Machine-learning estimates, not calculations

## I4/mmm Ba$_{2}$ZrS$_{4}$(001) covered by Fm$\bar{3}$m VH$_{2}$(111)
estimated r2SCAN+rVV10 results
remark: this method failed a lab check: work of separation
work of separation: 0.65 J/m²

## Sb(0001)/WSi-terminated W$_{5}$Si$_{3}$(110)
estimated r2SCAN+rVV10 results
remark: this method has passed no lab check, and failed one on pairs that react
work of separation: 2.21 J/m²